Estimates from a network trained on simulations for materials that may not exist (not simulated directly)

crystal & space group & case & functional & remark & result \\
\hline
AgBiBr₄ & P2/c & - & ML-DFT (r2SCAN) & - & estimated band gap 2.40 eV \\
Rh₆BiSb (100) surface & Fmmm & - & ML-DFT (r2SCAN) & - & work function 4.46 eV \\
CoSbO₂Br & C2/m & - & ML-DFT (r2SCAN) & - & electronic permittivity 5.33 \\
BaBe₂N₂ (0001) surface & P6₃/mmc & - & ML-DFT (r2SCAN) & - & ionization energy 1.45 eV \\
BaLaSi₂Ni₁₅ & R-3m & - & ML-DFT (r2SCAN) & - & estimated band gap 0.00 eV \\
Na₂Ca₆Tl₄O₉ & I-4 & - & ML-DFT (r2SCAN) & - & mean electron mass 0.64 m_e \\
manganese orthotitanate (Mn₂TiO₄) & Pnma & (Mn_Ti + Ti_Mn) defect complex, charge: 0 & ML-r2SCAN+U & - & energy to exchange two nearby atoms 1.74 eV \\
gallium-arsenic-antimony glass (4 at.% Ga, 19 at.% As and 77 at.% Sb) & - & - & ML-r2SCAN+D3 & a learned potential made the glass & formation energy -0.02 eV/atom \\
Cd₃BeS₄ & P-43m & antisite sulfur on the cadmium sublattice (S_Cd) & ML-DD-RSH-CAM & further charges may be stable & transition level above valence band (+1/0) 1.15 eV \\
Al2ScF9 & P-3m1 & (0001) surface, from the bulk band edges & ML-r2SCAN+U & - & ionization energy 11.60 eV \\
Ir(001)/MoB(110) & - & - & ML-r2SCAN+rVV10 & this method failed a lab check & work of separation 5.06 J/m² \\
germanium-arsenic-tellurium glass (12 at.% Ge, 26 at.% As and 62 at.% Te) & - & - & ML-r2SCAN with HSE06's shift & a learned potential made the glass; this method failed a lab check & estimated Tauc gap 0.68 eV \\
NbFe2Rh2 & Cc & (111) surface & ML-RPBE & - & adsorption energy of OOH by RPBE 2.20 eV \\
cubic TiN(100) on top of rhombohedral LaAlO₃(0001) & - & - & ML-r2SCAN+rVV10 with HSE06 band edges & this method failed a lab check & electron barrier 0.52 eV \\
Sr₃Sc₃NbO₁₀ & Pc & - & ML-hybrid DFT (HSE06) & - & estimated band gap 4.59 eV \\
Li₄Ga₃Ge₃O₁₂(BH₄) & P-43n & - & ML-DFT (r2SCAN) & - & hole mass 19.7 m_e \\